ML estimates (not calculations):

an ML model of the study of a defect (r2SCAN, against HSE06's band edges) run on InGa2P3 [Cc], interstitial Fe (remark: further charges may be stable) finished: defect formation energy E_f (EF at midgap, most favorable chemical potentials) = 2.67 eV
an ML model of the study of a defect (r2SCAN, against HSE06's band edges) run on BaO [P6_3/mmc], hydrogen interstitial (remark: further charges may be stable) finished: defect formation energy E_f (EF at midgap, most favorable chemical potentials) = 0.68 eV
ML-r2SCAN with HSE06 band edges run on BeAs2 [C2/c], sulfur incorporated on the arsenic sublattice, in the growth environment that most promotes this defect (remark: further charges may be stable) finished: defect formation energy at mid-gap = 1.97 eV
ML-r2SCAN with HSE06 band edges run on BaAl4O7 [Pnma], phosphorus incorporated on the oxygen sublattice, in the growth environment that most promotes this defect (remark: further charges may be stable) finished: defect formation energy at mid-gap = 2.40 eV